These calculated values have been blurred a little, so none is exact.

For a system consisting of interfacial B occupying Ga or In lattice sites in the In₀.₂₅Ga₀.₇₅N/GaN(0001) heterostructure (0.71×10¹⁴ per cm²), the approximate DFT-r2SCAN interfacial segregation energy relative to bulk In₀.₂₅Ga₀.₇₅N is 0.0 eV.
Next is carbon substituted for germanium or silicon at the interface of Ge grown on Si(110) (1.59×10¹⁴ per cm²), where approximate DFT-r2SCAN puts the segregation energy from bulk Si at about 0.0 eV.
Result for Si₀.₅Ge₀.₅ on Ge(001) with a substitutional Be impurity (Ge or Si site) at the interface (0.78×10¹⁴ per cm²) (remark: the alloy is an ordered stand-in), approximate DFT-r2SCAN level, interfacial segregation energy relative to bulk Si₀.₅Ge₀.₅: -0.46 eV.
As for Sb substituting for Ge or Si at the Si/Si₀.₇₅Ge₀.₂₅(001) interface (1.66×10¹⁴ per cm²) (remark: the alloy is an ordered stand-in), the interfacial segregation energy relative to bulk Si₀.₇₅Ge₀.₂₅ with approximate DFT-r2SCAN comes out at 0.0 eV.
The predicted segregation energy from bulk Si for B in place of Ge or Si at the interface of Si0.5Ge0.5 on Si(111) (0.65×10¹⁴ per cm²) (remark: the alloy is an ordered stand-in), using approximate DFT-r2SCAN, is about -0.23 eV.
In approximate DFT-HSE06, the interfacial segregation energy relative to bulk In₀.₂₅Ga₀.₇₅N associated with interfacial Be occupying Ga or In lattice sites in the In₀.₂₅Ga₀.₇₅N/GaN(0001) heterostructure (2.85×10¹⁴ per cm²) is 0.06 eV.
Our approximate DFT-r2SCAN estimate of the interfacial segregation energy relative to bulk Si₀.₅Ge₀.₅ for Li_i at the Si₀.₅Ge₀.₅/Ge(001) heterointerface (0.78×10¹⁴ per cm²) (remark: the alloy is an ordered stand-in) is 0.1 eV.
The entry for carbon occupying Ge or Si lattice sites at the interface of Si₀.₅Ge₀.₅ on (111)-oriented silicon (0.65×10¹⁴ per cm²) (remark: the alloy is an ordered stand-in) records the approximate DFT-r2SCAN interfacial segregation energy relative to bulk Si₀.₅Ge₀.₅ as -0.13 eV.
When arsenic occupying the silicon site at the interface of GaP grown on (001)-oriented silicon (0.84×10¹⁴ per cm²) is treated with approximate DFT-r2SCAN, the segregation energy from bulk Si is about -0.12 eV.
Note that the approximate DFT-HSE06 interfacial segregation energy relative to bulk In₀.₅Al₀.₅As for Sn substituting for Al, Ga or In at the In₀.₅Al₀.₅As/In₀.₅Ga₀.₅As(001) interface (1.44×10¹⁴ per cm²) is -0.10 eV.
